Machine-learning estimates, not calculations

| crystal | system | method | binding energy when E_F lies at the conduction band's bottom [eV] |
|---|---|---|---|
| rhombohedral perovskite LaAlO3 | extra Cr atom between lattice sites and the Al vacancy on neighbouring sites | ML-HSE06 | 0.48 |